Surrogate-model predictions

Within surrogate HSE06, the Cu–N complex (Cuᵢ–N_Ge) in Ge-I is found to have a binding energy (neutral defects, positive = bound) of 1.48 eV.
Within estimated r2SCAN, Seᵢ migration in zincblende ZnS (2- charge state) is found to have a migration barrier of 1.23 eV.
The Ga–Sb complex (Gaᵢ–Sb_Ga) in wurtzite GaN was studied in estimated HSE06 (remark: shallow levels aren't counted), where its (+3/+2) CTL below the CBM equals 0.68 eV.
Within surrogate HSE06, the vacancy–Fe complex (VAl–FeAl) in α-Al₂O₃ is found to have a binding energy (neutral defects, positive = bound) of 1.02 eV.
Within ML-estimated HSE06, F on O's site next to Li on Zr's site in ZrSiO4 (I41/amd) (remark: shallow levels aren't counted) is found to have a (+1/0) CTL below the CBM of 5.89 eV.
Within ML-HSE06, the S–Na complex (SN–NaAl) in 2H-AlN is found to have a binding energy (neutral defects, positive = bound) of 5.19 eV.
Sn on Mg's site next to Ti on Mg's site in MgO (Fm-3m) was studied in surrogate HSE06, where its binding energy (Sn_Mg (q = 0) + Ti_Mg (q = 0) → (Sn_Mg–Ti_Mg) (q = 0), positive = bound) equals 0.37 eV.
Within ML-r2SCAN, Pdᵢ migration in garnet Y₃Al₅O₁₂ (2+ charge state) is found to have a migration barrier of 0.97 eV.
Within ML-predicted r2SCAN, Sn migration by the vacancy mechanism in CaF2 (Fm-3m) (fluorite-type, on Ca's site, paired with a vacancy of Ca, charge 0) is found to have a migration barrier of 2.43 eV.
Within estimated HSE06, Mn on Sn's site next to a vacancy of O in alpha-SnO (P4/nmm) is found to have a binding energy (Mn_Sn (q = -1) + V_O (q = 0) → (Mn_Sn–V_O) (q = -1), positive = bound) of 0.2 eV.
The H–P complex (Hᵢ–P_O) in rutile TiO₂ was studied in ML-predicted HSE06 (remark: shallow levels aren't counted), where its (+8/+6) CTL above the VBM equals 1.28 eV.
Within surrogate HSE06, interstitial N next to interstitial N in cubic BAs (F-43m) is found to have a binding energy (Nᵢ (q = -1) + Nᵢ (q = -1) → (Nᵢ–Nᵢ) (q = -2), positive = bound) of 0.58 eV.